Estimates for ideal, clean interfaces

Compound, Theory, Remark, Result
Fm-3m YSb(100) on Cmcm InI(001), surrogate r2SCAN+rVV10, this method failed a lab check: work of separation, separation work 0.4 J/m2
YAlO3(100)/monoclinic BiVO4(010) junction, surrogate r2SCAN+rVV10, -, separation work 1.6 J/m2
Ti(0001)/Y2Si2O7(110) (thortveitite structure), surrogate r2SCAN+rVV10, this method failed a lab check: a work of adhesion's change between two substrates, ideal work of separation (W_sep) 1.9 J/m2
Cu(111)/YGe3(010) junction, surrogate r2SCAN+rVV10, -, separation work 2.6 J/m2